These calculated values have been blurred a little, so none is exact

approximate HSE06 run on wurtzite GaN, B_Ga-Mg_Ga complex finished: neutral complex dissociation energy = 0.48 eV
approximate HSE06 run on polar orthorhombic HfO2, Sr substituting for Hf immediately neighbouring one Sc atom in place of a host Hf atom (remark: the host may rearrange around Sc_Hf–Sr_Hf(+2); the host may rearrange around Sc_Hf(+1); the host may rearrange around Sr_Hf(+2)) finished: binding energy (positive if they attract) (Fermi level at the host's own trapped hole's level) = 0.22 eV
approximate HSE06 run on 4H-SiC (P63mc), complex of arsenic replacing a silicon atom and a carbon atom at an interstitial site finished: association energy for As_Si(+1) + C_i(+2) → As_Si–C_i(+3) = -1.4 eV
approximate HSE06 run on α-Al2O3 (R-3c), Cl on O's site next to a vacancy of O (remark: the host may rearrange around Cl_O–v_O(-2); a lower state of Cl_O–v_O(-2) may be missing; the host may rearrange around Cl_O(-1)) finished: binding energy (positive if they attract) (Cl_O(-1) + v_O(-1) → Cl_O–v_O(-2)) = 1.96 eV